Estimates for ideal, clean interfaces

With ML-estimated r²SCAN+rVV10, we obtain for Fm-3m Au(111) on Fm-3m Na2S(110) (remark: this method failed a lab check: work of separation) an interface separation energy of 0.85 J/m2.
Calculations on the NbB$_2$(10$\bar{1}$1)/Si$_3$Ge(112) [diamond structure (110)] interface with ML-estimated r²SCAN+rVV10 (remark: this method failed a lab check: work of separation) yield an interface separation energy of 2.23 J/m2.